Machine-learning estimates for real and hypothetical materials (not first-principles results)

When SiO₂(001) [P4₁2₁2] covered by BaTiO₃(100) [Amm2] is calculated with ML-r2SCAN+rVV10 with HSE06 band edges, the valence-band offset (film minus the substrate) is 1.78 eV.